Crystal & Space group & Theory & Result \\
\hline
SnCuIrTi & F$\bar{4}$3m, #216 & ML-DFT-r2SCAN & m$_{h}$* 1.10 m₀ \\
Ga$_{12}$O$_{17}$ & C2/m, #12 & ML-DFT-r2SCAN & G 69 GPa \\